Estimated by a model fitted to DFT

At the ML-estimated r2SCAN+rVV10 level, I4/m Ti5Se4(100) on Pbcn W2C(010) shows a work of separation W_sep of 2.47 J/m².
According to ML-estimated r2SCAN+rVV10, MAX-phase Zr2InN(0001) on top of orthorhombic FeP2(001) (remark: this method failed a lab check: work of separation) has a work of separation W_sep of 4.28 J/m².